{"formula": "ZrRu on amorphous SiO2", "xc": "ML-DFT (r2SCAN)", "remark": "a learned potential made the glass; this method failed a lab check", "effective work function of the metal on the dielectric [eV]": 3.69}
{"formula": "crystalline Ti3HfN4 on amorphous HfO2", "xc": "ML-DFT (r2SCAN)", "remark": "a learned potential made the glass; this method failed a lab check", "effective work function of the metal on the dielectric [eV]": 3.61}